Values estimated by a neural network for known or invented materials

ML-GW (G₀W₀@r2SCAN) run on Na₂CdF₄ [No. 14] finished: estimated band gap Eg = 8.31 eV
ML-HSE run on C₂₆H₃₀N₈NiO₄ [No. 2] finished: estimated band gap Eg = 3.68 eV
ML-HSE run on Cu₂MgSiSeS₃ [No. 8] finished: estimated band gap Eg = 2.75 eV
ML-HSE run on Bi₃Ga₅O₁₂ [No. 7] finished: estimated band gap Eg = 4.28 eV
ML-HSE run on RhVMoO₄ [No. 15] finished: estimated band gap Eg = 1.08 eV
ML-DD-RSH-CAM with spin-orbit coupling run on PtAlTe [No. 14] finished: estimated band gap Eg = 0.56 eV
ML-G0W0 with spin-orbit coupling run on Sr₂MgTeO₆ [No. 1] finished: estimated band gap Eg = 5.50 eV
ML-HSE run on neodymium stannate [No. 227] (remark: 4f levels left out) finished: estimated band gap Eg = 4.48 eV
ML-HSE run on NiFe₃(PO₄)₃ [No. 1] finished: estimated band gap Eg = 1.66 eV
ML-DD-RSH-CAM with spin-orbit coupling run on La₄O₅F₂ [No. 4] finished: estimated band gap Eg = 6.76 eV
ML-HSE run on Cs₃In₂F₁₈ [No. 14] finished: estimated band gap Eg = 3.14 eV
ML-HSE run on PdZrO₃ [No. 11] finished: estimated band gap Eg = 2.18 eV